C14H16F5N3O (P3)
functional: ML-HSE06
optical permittivity ε_opt: 2.4

rhombohedral Y₁₅Bi₃B₂O₃₀ (R3̄)
functional: ML-r2SCAN
optical permittivity ε_opt: 4.2

NaNd2CuS4 (Cmcm)
functional: ML-r2SCAN
optical dielectric constant calculated with r2SCAN: 6.2

monoclinic MnSnF₄ (C2/c)
functional: ML-r2SCAN
optical dielectric constant calculated with r2SCAN: 3.1

LaGaIBr3 (C2/m)
functional: ML-r²SCAN and r²SCAN+rVV10
optical permittivity ε_opt: 4.2

tetragonal PWO₄ (I4₁md)
functional: ML-HSE06
optical permittivity ε_opt: 4.3

orthorhombic K₃Sc(BO₃)₂ (Pnnm)
functional: ML-r2SCAN
optical dielectric constant calculated with r2SCAN: 2.8

Cs4Fe2O5 (C2/c)
functional: ML-r²SCAN+U and HSE06
optical permittivity ε_opt: 3.3

cubic Eu₂ScSbO₆ (Fm3̄m)
functional: ML-r2SCAN
optical permittivity ε_opt: 4.9

triclinic Rb₇NbTe₆ (P1)
functional: ML-r2SCAN
optical dielectric constant calculated with r2SCAN: 4.4

triclinic Rb₂Cr₄NiBr₇F₆ (P1̄)
functional: ML-r²SCAN+U and HSE06
optical permittivity ε_opt: 3.2

rhombohedral NiPtO₃ (R3c)
functional: ML-HSE06
optical permittivity ε_opt: 7.7